Machine-learning estimates, not calculations

Formula; Symmetry; System; Functional; Remark; Result
hafnon, HfSiO4; -; Ti-on-Si substitution next to one Be atom in place of a host Si atom; surrogate HSE06; shallow levels aren't counted; transition level above valence band (+2/+1) 0.05 eV
monoclinic HfO2; P21/c; nearest-neighbour configuration of As on the Hf sublattice and a single Lu atom replacing Hf; ML-estimated HSE06; shallow levels aren't counted; -2/-4 charge-state transition energy above the VBM 5.08 eV
zinc-blende GaP; F-43m; single C interstitial as a nearest neighbour of the Te_P substitutional defect; ML-HSE06; -; equilibrium binding energy at the valence band's top -0.41 eV
cubic diamond (C); -; O_C-Ni_i pair; estimated HSE06; -; binding energy with pair and constituents neutral 2.72 eV
α-quartz SiO2; -; Li_i-Si_i complex; ML-estimated HSE06; shallow levels aren't counted; +3/+1 thermodynamic level (from VBM) 3.23 eV
monoclinic ZrO2; -; single Ba atom replacing Zr immediately neighbouring the As_O substitutional defect; surrogate HSE06; shallow levels aren't counted; -1/-3 level, VBM-referenced 3.19 eV
wurtzite GaN; P63mc; Cl on the N sublattice next to one Hf atom in place of a host Ga atom; surrogate HSE06; -; energy released by the reaction Cl_N(0) + Hf_Ga(+1) → Cl_N–Hf_Ga(+1) 0.17 eV
hexagonal La2O3; P-3m1; substitutional P on the O sublattice next to a Zn_La substitution; ML-estimated HSE06; shallow levels aren't counted; transition level above valence band (+2/0) 2.81 eV
4H-SiC; P63mc; first-neighbour pair formed by interstitial Cl and substitutional O on the C site; surrogate HSE06; -; energy released by the reaction O_C(+2) + Cl_i(+1) → O_C–Cl_i(+3) -0.64 eV
silicon; -; Ag substituting for Si next to an Au atom occupying a Si site; estimated HSE06; -; energy lowering upon pairing, Ag_Si(0) + Au_Si(0) → Ag_Si–Au_Si(0) 1.72 eV
h-BN; P63/mmc; Li_i interstitial beside a Li_i interstitial; estimated HSE06; -; charge-conserving binding energy for Li_i(+1) + Li_i(+1) → Li_i–Li_i(+2) -0.92 eV
beta-Ga2O3; C2/m; Y_Ga-Mn_i pair; ML-HSE06; shallow levels aren't counted; +1/0 charge-state transition energy above the VBM 3.53 eV
α-Al2O3; -; B_Al-Be_Al complex; ML-predicted HSE06; shallow levels aren't counted; transition level for +1/0 relative to the VBM 0.99 eV
2H-AlN; -; nearest-neighbour pair of a single Ga atom replacing Al and one Br atom in place of a host N atom; surrogate HSE06; -; complex binding energy for total charge 0 0.5 eV
Hf0.5Zr0.5O2 in hafnia's polar orthorhombic form, with Hf and Zr in alternate (001) planes; -; P substituting for Zr next to the Ti_Hf substitutional defect; surrogate HSE06; -; binding energy (positive if they attract) (P_Zr(+1) + Ti_Hf(-1) → P_Zr–Ti_Hf(0)) 0.43 eV
rutile SnO2; P42/mnm; substitutional Si on the Sn site adjacent to Sr at a site normally held by Sn; ML-estimated HSE06; -; binding energy for Si_Sn(+1) + Sr_Sn(+1) → Si_Sn–Sr_Sn(+2) 1.05 eV